Rough figures, taken from calculations and perturbed at random

cubic Au (space group Fm-3m), vacancy-mediated Co diffusion on the Au sublattice, fcc by approximate r2SCAN meta-GGA -> migration barrier for 3D percolation 0.78 eV
trigonal La2O3 (space group P-3m1), Ge hopping between interstitial positions, hexagonal, q = 0 by approximate HSE06 hybrid DFT (remark: The lowest form's or the saddle's largest moves, in the smaller cell and then in HSE06, add up to over 0.8 Å, so HSE06's value is less sure) -> energy barrier for migration within the (0 0 1) plane 0.81 eV
hexagonal SiC (space group P63mc), Sn hopping between interstitial positions, 4H, q = 0 by approximate r2SCAN meta-GGA (remark: r2SCAN's barrier changed by +0.55 eV from the smaller supercell to the larger, so it may not be converged in the cell's size) -> energy barrier for migration within the (0 0 1) plane 2.63 eV
monoclinic HfO2 (space group P21/c), K hopping between interstitial positions, monoclinic, q = +1 by approximate r2SCAN meta-GGA -> energy barrier for migration along [0 1 0] 1.78 eV
cubic CaF2 (space group Fm-3m), vanadium hopping between interstitial positions, fluorite-type, q = +3, unpaired electrons: 2 by approximate r2SCAN meta-GGA (remark: r2SCAN's barrier changed by -0.44 eV from the smaller supercell to the larger, so it may not be converged in the cell's size) -> migration barrier for 3D percolation 2.23 eV
hexagonal BeO (space group P63mc), Cl hopping between interstitial positions, wurtzite, q = +1 by approximate r2SCAN meta-GGA -> energy barrier for migration within the (0 0 1) plane 1.72 eV
hexagonal WSe2 (space group P63/mmc), vanadium hopping between interstitial positions, bulk 2H, q = +2, unpaired electrons: 3 by approximate HSE06 hybrid DFT (remark: r2SCAN's barrier changed by -0.15 eV from the smaller supercell to the larger, so it may not be converged in the cell's size; In r2SCAN, at the lowest form or the saddle, the supercell's whole layers have slid past each other by 0.3 Å, which one atom in a real crystal can't cause, so the real barrier may differ) -> energy barrier for migration within the (0 0 1) plane 1.33 eV
cubic Sc2O3 (space group Ia-3), C hopping between interstitial positions, bixbyite, q = -2 by approximate r2SCAN meta-GGA -> migration barrier for 3D percolation 2.07 eV
cubic GaP (space group F-43m), vacancy-mediated Sn diffusion on the Ga sublattice, zinc-blende, q = -2 by approximate HSE06 hybrid DFT -> migration barrier for 3D percolation 2.29 eV
monoclinic ZrO2 (space group P21/c), In hopping between interstitial positions, monoclinic, q = +1 by approximate HSE06 hybrid DFT -> energy barrier for migration within the (1 0 0) plane 2.13 eV
cubic Nb (space group Im-3m), vacancy-mediated Ag diffusion on the Nb sublattice, bcc by approximate r2SCAN meta-GGA -> migration barrier for 3D percolation 0.93 eV
tetragonal SnO (space group P4/nmm), Sb hopping between interstitial positions, tetragonal, q = -1 by approximate HSE06 hybrid DFT -> energy barrier for migration within the (0 0 1) plane 0.67 eV
YF3 (space group Pnma), Co migration by the interstitial mechanism, orthorhombic, charge +3 by approximate HSE06 hybrid DFT (remark: At the highest saddle the closed shell isn't the lowest electronic state; If the spin changes on the way, to 4 unpaired electrons, the barrier in r2SCAN could be as low as 2.11 eV; If the spin changes on the way, to 4 unpaired electrons, the barrier in HSE06 could be as low as 1.87 eV; If the spin changes on the way, to 2 unpaired electrons, the barrier in r2SCAN in the smaller cell could be as low as 2.62 eV) -> energy barrier for migration along [0 1 0] 3.19 eV